ML estimates (not calculations)

Compound	Symmetry	Theory	mh* [m_0]
PoSnCl3	Cm	ML-r2SCAN+rVV10	1.25
Ba3CaRu2O9	P2_1/c	ML-r2SCAN	7.7
Al3RuO6	R3	ML-r2SCAN	7.5
MgAl2I8	C2/m	ML-r2SCAN+rVV10	2.07